Predictions of a model fitted to DFT for possibly hypothetical materials:

Ti2CCl2/1L-WSSe (S side down) contact by ML-r2SCAN+rVV10 with HSE06 band edges (remark: this method failed a lab check) → n-type barrier height 0.72 eV
Re(10-10)/1L-SnS2 contact by ML-r2SCAN+rVV10 with HSE06 band edges (remark: this method failed a lab check) → n-type barrier height 0.87 eV
Sn(100)/1L-MoSSe (S side down) contact by ML-r2SCAN+rVV10 with HSE06 band edges (remark: this method failed a lab check) → n-type barrier height 0.35 eV
monolayer phosphorene on Cu(111) by ML-r2SCAN+rVV10 with HSE06 band edges (remark: this method failed a lab check) → n-type barrier height 0.46 eV
monolayer WSSe (Se side down) on Mo(111) by ML-r2SCAN+rVV10 with HSE06 band edges (remark: this method failed a lab check) → n-type barrier height 0.75 eV
Ti3C2Cl2/1L-GaSe contact by ML-r2SCAN+rVV10 with HSE06 band edges (remark: this method failed a lab check) → n-type barrier height 1.24 eV
CoSi2(111)/1L-MoS2 contact by ML-r2SCAN+rVV10 with HSE06 band edges (remark: this method failed a lab check) → n-type barrier height 0.98 eV
Re(0001)/1L-α-In2Se3 (octahedral In down) contact by ML-r2SCAN+rVV10 with HSE06 band edges (remark: this method failed a lab check) → n-type barrier height -0.20 eV
monolayer MoSe2 on Pt(100) by ML-r2SCAN+rVV10 with HSE06 band edges (remark: this method failed a lab check) → n-type barrier height 0.99 eV
NbSe2/1L-MoSSe (S side down) contact by ML-r2SCAN+rVV10 with HSE06 band edges (remark: this method failed a lab check) → n-type barrier height 1.18 eV
TiN(100)/1L-PtSe2 contact by ML-r2SCAN+rVV10 with HSE06 band edges (remark: this method failed a lab check) → n-type barrier height 0.49 eV
monolayer h-BN on Ru(10-11) by ML-r2SCAN+rVV10 with HSE06 band edges (remark: this method failed a lab check) → n-type barrier height 2.41 eV
ZrC(100)/1L-Bi2Te3 contact by ML-r2SCAN+rVV10 with HSE06 band edges (remark: this method failed a lab check) → n-type barrier height -0.75 eV
In(001)/1L-WSi2N4 contact by ML-r2SCAN+rVV10 with HSE06 band edges (remark: this method failed a lab check) → n-type barrier height 0.88 eV
monolayer PdSe2 on Al(100) by ML-r2SCAN+rVV10 with HSE06 band edges (remark: this method failed a lab check) → n-type barrier height 1.07 eV
Ru(10-11)/1L-WS2 contact by ML-r2SCAN+rVV10 with HSE06 band edges (remark: this method failed a lab check) → n-type barrier height 0.87 eV
Mo(110)/1L-HfS2 contact by ML-r2SCAN+rVV10 with HSE06 band edges (remark: this method failed a lab check) → n-type barrier height 0.41 eV
HfSiS/1L-α-In2Se3 (tetrahedral In down) contact by ML-r2SCAN+rVV10 with HSE06 band edges (remark: this method failed a lab check) → n-type barrier height 0.68 eV
TiC(100)/1L-MoS2 contact by ML-r2SCAN+rVV10 with HSE06 band edges (remark: this method failed a lab check) → n-type barrier height 0.49 eV
VSe2/1L-Sb2Te3 contact by ML-r2SCAN+rVV10 with HSE06 band edges (remark: this method failed a lab check) → n-type barrier height 0.42 eV
Tl(0001)/1L-antimonene contact by ML-r2SCAN+rVV10 with HSE06 band edges (remark: this method failed a lab check) → n-type barrier height 0.55 eV
Al(110)/1L-phosphorene contact by ML-r2SCAN+rVV10 with HSE06 band edges (remark: this method failed a lab check) → n-type barrier height 0.38 eV
TaN(110)/1L-arsenene contact by ML-r2SCAN+rVV10 with HSE06 band edges (remark: this method failed a lab check) → n-type barrier height 0.92 eV
Ni(100)/1L-PtS2 contact by ML-r2SCAN+rVV10 with HSE06 band edges (remark: this method failed a lab check) → n-type barrier height 1.25 eV
Hf(10-10)/1L-MoSSe (S side down) contact by ML-r2SCAN+rVV10 with HSE06 band edges (remark: this method failed a lab check) → n-type barrier height 0.98 eV
monolayer InSe on ZrN(100) by ML-r2SCAN+rVV10 with HSE06 band edges (remark: this method failed a lab check) → n-type barrier height 0.26 eV
monolayer h-BN on NiAl(110) by ML-r2SCAN+rVV10 with HSE06 band edges (remark: this method failed a lab check) → n-type barrier height 3.43 eV
VN(100)/1L-PtSe2 contact by ML-r2SCAN+rVV10 with HSE06 band edges (remark: this method failed a lab check) → n-type barrier height 0.52 eV
monolayer WSe2 on NbC(100) by ML-r2SCAN+rVV10 with HSE06 band edges (remark: this method failed a lab check) → n-type barrier height 0.35 eV
PtTe/1L-MoSSe (Se side down) contact by ML-r2SCAN+rVV10 with HSE06 band edges (remark: this method failed a lab check) → n-type barrier height 1.17 eV
monolayer PdS2 on Rh(100) by ML-r2SCAN+rVV10 with HSE06 band edges (remark: this method failed a lab check) → n-type barrier height 0.78 eV
Hf(0001)/1L-WSi2N4 contact by ML-r2SCAN+rVV10 with HSE06 band edges (remark: this method failed a lab check) → n-type barrier height 0.80 eV